Machine-learning estimates, not calculations

According to ML-estimated r2SCAN+rVV10, Pm-3m ScRh3(100) deposited on Cmcm KCuO2(010) (remark: this method failed a lab check: work of separation) has a W_sep of 0.42 J/m^2.
At the ML-estimated r2SCAN+rVV10 level, I41/amd Sn(110) deposited on Pm-3m BaNbO3(100) shows a W_sep of 1.24 J/m^2.
According to ML-estimated r2SCAN+rVV10, R-3m PtTe(0001) on R-3m RbErO2(0001) (remark: this method failed a lab check: work of separation) has a W_sep of 0.36 J/m^2.
At the ML-estimated r2SCAN+rVV10 level, P63/mmc Hf2S(0001) deposited on P4/mbm Nb3B2(110) shows a W_sep of 5.17 J/m^2.
At the ML-estimated r2SCAN+rVV10 level, Pnma Cr3C(001) deposited on Cmcm HfSi2(010) shows a W_sep of 5.2 J/m^2.
At the ML-estimated r2SCAN+rVV10 level, Fm-3m HoS(100) deposited on Cmc21 K2S3(100) (remark: this method failed a lab check: work of separation) shows a W_sep of 0.72 J/m^2.
At the ML-estimated r2SCAN+rVV10 level, P-3m1 BaMg2As2(0001) deposited on Pnma GeSe(100) shows a W_sep of 0.6 J/m^2.
According to ML-estimated r2SCAN+rVV10, Fm-3m Al(100) on P6/mmm YSi2(11-20) has a W_sep of 1.53 J/m^2.
At the ML-estimated r2SCAN+rVV10 level, P63/mmc Sr(10-11) on P-6m2 NbN(10-10) shows a W_sep of 2.14 J/m^2.
According to ML-estimated r2SCAN+rVV10, Fm-3m Co2MnSi(111) on P-3m1 Ge2As2Te5(0001) (remark: this method failed a lab check: work of separation) has a W_sep of 2.35 J/m^2.
At the ML-estimated r2SCAN+rVV10 level, Pm-3m ScPt3(110) deposited on Ia-3 La2O3(110) (remark: this method failed a lab check: work of separation) shows a W_sep of 2.01 J/m^2.
At the ML-estimated r2SCAN+rVV10 level, P2/c ZnWO4(110) deposited on I-42d CuInSe2(101) shows a W_sep of 0.7 J/m^2.